Surrogate-model predictions

crystal & method & remark & work of separation [J/m²] \\
\hline
Pd(111) on an anti-rutile-structured Ti$_2$N(111) substrate & surrogate r²SCAN+rVV10 & this method has passed no lab check, and failed one on pairs that react & 4 \\